Surrogate-model predictions

Calculations on Ho(0001) deposited on PaAs2(001) with surrogate r2SCAN+rVV10 yield a work of separation of 2.55 J/m^2.

Calculations on InGa3N4(010) [wurtzite (11-20)] deposited on ZnGeAs2(100) with surrogate r2SCAN+rVV10 yield a work of separation of 1.49 J/m^2.